A fitted model's guesses for possibly hypothetical materials (not simulated directly).

Fe8O9 [#2], O vacancy diffusion, ion charge: 2, path: the easiest by ML-r2SCAN on a learned potential's paths => diffusion energy barrier 0.91 eV